Formula & Space group & Method & Result \\
\hline
Rb6Nd3Y3Ge4Te2S24 & P-1 & ML-r2SCAN+rVV10 shifted to the HSE06 gap & direct absorption at 589 nm 0.0 per μm \\
Fr2FeInO4 & Cc & ML-r2SCAN+U and HSE06 & birefringence 0.074 \\
W3N2 & R-3c & ML-DFT (r2SCAN) & states at Fermi level 0.470 per eV per atom \\
orthorhombic Sr$_{2}$Ga$_{5}$Zn$_{5}$ & Pmmm & ML-DFT (r2SCAN) & highest plasma frequency 6.47 eV \\